NaMnN2 (space group I-42d), (100) surface by ML-r2SCAN meta-GGA => work function φ 3.52 eV
Ag2Pd2Mg3(10-1) surface (space group C2/m) by ML-r2SCAN meta-GGA => work function φ 3.94 eV
In2MoO3 (space group P1), (100) surface by ML-r2SCAN meta-GGA => work function φ 3.90 eV
CaBi12Te2Ir4Pt2(0001) surface (space group P3m1) by ML-r2SCAN meta-GGA => work function φ 4.24 eV
IrZn3Pt4(101) surface (space group I4/mmm) by ML-r2SCAN meta-GGA => work function φ 4.86 eV
Pd2Ni4Cu6Tb3(001) surface (space group P-4) by ML-r2SCAN meta-GGA => work function φ 4.03 eV
Sn7Pt4La3(123) surface (space group Immm) by ML-r2SCAN meta-GGA => work function φ 3.90 eV
In10Zr11(213) surface (space group I4/mmm) by ML-r2SCAN meta-GGA => work function φ 3.94 eV
NaFr3(30-31) surface (space group P63/mmc) by ML-r²SCAN+rVV10 => work function φ 2.10 eV
La2CuBa6 (space group Amm2), (010) surface by ML-r2SCAN meta-GGA => work function φ 2.42 eV
IrCr(010) surface (space group Pnma) by ML-r2SCAN meta-GGA => work function φ 4.72 eV
Pb6S5 (space group C2/m), (10-1) surface by ML-r²SCAN+rVV10 => work function φ 3.52 eV
Pt2VSc15C12(001) surface (space group C2/m) by ML-r²SCAN+rVV10 => work function φ 3.50 eV
YPdGa2 (space group Pnma), (101) surface by ML-r2SCAN meta-GGA => work function φ 3.34 eV
Bi3CuZr4(011) surface (space group P2/c) by ML-r²SCAN+rVV10 => work function φ 4.05 eV
HfTlSe2(0001) surface (space group P-3m1) by ML-r²SCAN+rVV10 => work function φ 2.74 eV
Cd5Au2Ca(112) surface (space group Immm) by ML-r2SCAN meta-GGA => work function φ 3.87 eV
Nb2SnO5(010) surface (space group P2/c) by ML-r2SCAN meta-GGA => work function φ 3.96 eV
PdSc3C(10-10) surface (space group R-3) by ML-r2SCAN meta-GGA => work function φ 3.17 eV
RhRuP(100) surface (space group F-43m) by ML-r2SCAN meta-GGA => work function φ 4.77 eV
TcO3(110) surface (space group Pm-3m) by ML-r2SCAN meta-GGA => work function φ 6.50 eV
W2TiGe6(100) surface (space group C222) by ML-r2SCAN meta-GGA => work function φ 4.33 eV
V2TaC2(0001) surface (space group P-3m1) by ML-r2SCAN meta-GGA => work function φ 4.59 eV
PtNi3(100) surface (space group Pm-3m) by ML-r2SCAN meta-GGA => work function φ 4.82 eV